Neural-network predictions for known or invented materials (not calculations)

Compound  Symmetry  Case  Functional  Formation energy of a pair of neighbouring anti-site defects [eV]
Ag2MgSnS4  I-42m  Mg and Ag on each other's sites, charge: 0  ML-DFT (r2SCAN)  0.23
Sr5As2OS  P4/mmm, tetragonal  As_S + S_As antisite pair, charge: 0  ML-DFT (r2SCAN)  0.39
MoAs2  Cmc21, orthorhombic  Mo_As + As_Mo antisite pair, charge: 0  ML-DFT (r2SCAN)  4.41
Ca4Ta  I4/m, tetragonal  Ca_Ta + Ta_Ca antisite pair, charge: 0  ML-DFT (r2SCAN)  1.31
CuPt3Sc4  R-3m, rhombohedral  Cu_Pt + Pt_Cu antisite pair, charge: 0  ML-DFT (r2SCAN)  0.00
Ta2CuO6  Pbcn, orthorhombic  Cu_Ta + Ta_Cu antisite pair, charge: 0  ML-DFT (r2SCAN)  1.57
HfRhTe  P4/nmm, tetragonal  Rh_Te + Te_Rh antisite pair, charge: 0  ML-DFT (r2SCAN)  2.63
Al9Cu3Si  P63/mmc, hexagonal  Al_Si + Si_Al antisite pair, charge: 0  ML-DFT (r2SCAN)  0.44
Sn3PtO8  Immm, orthorhombic  Sn_Pt + Pt_Sn antisite pair, charge: 0  ML-DFT (r2SCAN)  -0.11
IrCoYB2  I-4m2, tetragonal  Y_Ir + Ir_Y antisite pair, charge: 0  ML-DFT (r2SCAN)  5.76
Pt2Nb8Ta3  P-1, triclinic  Pt_Nb + Nb_Pt antisite pair, charge: 0  ML-DFT (r2SCAN)  0.63
BeBaGe  P4/nmm, tetragonal  Ba_Be + Be_Ba antisite pair, charge: 0  ML-DFT (r2SCAN)  4.18